Surrogate-model predictions

compound; functional; remark; work of separation [J/m²]
Pb2ZrTiO6 (110) [I4mm] [perovskite (100)] covered by Cr2AlC (0001) [P63/mmc]; estimated r2SCAN+rVV10; this method failed a lab check: work of separation; 1.9